# Machine-learning estimates for possibly hypothetical materials (not calculations)

Calculations on Fm-3m NiSi2(110) on I-42d AgAlTe2(110) with ML-r2SCAN+rVV10 (remark: this method failed a lab check) yield a work of separation of 0.90 J/m².
Calculations on cubic NaBr(100)/cubic ZnAl2O4(100), fit 2 with ML-r2SCAN+rVV10 (remark: this method failed a lab check) yield a work of separation of 0.87 J/m².
Calculations on rock-salt MgO(100)/trigonal Sm2O2S(01-11) with ML-r2SCAN+rVV10 (remark: this method failed a lab check) yield a work of separation of 0.73 J/m².
With ML-r2SCAN, we obtain for InCu4Ti5 [P4/mmm, tetragonal] an estimated band gap of 0.00 eV.
With ML-r2SCAN+rVV10, we obtain for amorphous Zn0.4In0.37Ga0.23O1.3 (remark: a learned potential made the glass) a Young's modulus of 101 GPa.
Calculations on Fe9Nb16O25 [C2/m] with ML-r2SCAN+U yield a shear modulus of 97 GPa.
With ML-r2SCAN with HSE06 band edges, we obtain for Er_La in VLaO4 [I41/amd, tetragonal] (at the chemical potential limit most favorable to the defect) (remark: further charges may be stable) a formation energy with Fermi level in mid gap of 0.57 eV.
Calculations on the antifluorite Ir2P(100)/cubic MgSe(100) interface with ML-r2SCAN+rVV10 with HSE06 band edges (remark: this method failed a lab check) yield an electron barrier of 0.29 eV.
Calculations on a neutral O vacancy in Sc3VO6 [Imm2] (O-rich) with ML-r2SCAN yield a formation energy of 6.18 eV.
With ML-PBEsol, we obtain for TcTaZr2 [Fm-3m, cubic] a shear modulus of 41.9 GPa.
Calculations on TiN(001) on ScPO4(100) (zircon structure) with ML-r2SCAN+rVV10 with HSE06 band edges yield an electron barrier of 1.16 eV.
With ML-r2SCAN+rVV10 with HSE06 band edges, we obtain for B1 KI(110) on top of cuprite Cu2O(110) a valence offset (film less substrate) of -1.79 eV.
Calculations on the (0001) facet of Al3Si2Mg [P-3m1, trigonal] with ML-r2SCAN yield a work function of 3.77 eV.
Calculations on cubic InP(100) on top of orthorhombic Sr2Nb2O7(010) with ML-r2SCAN+rVV10 with HSE06 band edges yield a valence offset (film less substrate) of 3.31 eV.
Calculations on the (110) facet of V3ZrBa2Ge2N3 [Imm2, orthorhombic] with ML-r2SCAN yield a work function of 2.74 eV.
Calculations on the (051) facet of Si3GePb12O32 [Immm, orthorhombic] with ML-r2SCAN yield an ionization potential of 7.16 eV.